Tl2S (dithallium sulfide) (space group R3m) by ML-r²SCAN => bulk modulus 14.9 GPa